Estimated by a model fitted to DFT

surrogate r2SCAN+rVV10 run on WC(101̄1) grown on LaSeF(101̄2) (remark: this method failed a lab check: work of separation) finished: work of separation = 2.1 J/m^2
surrogate r2SCAN+rVV10 run on R32 Ni3S2(10-11) on Cmcm ScGe(001) finished: work of separation = 1.6 J/m^2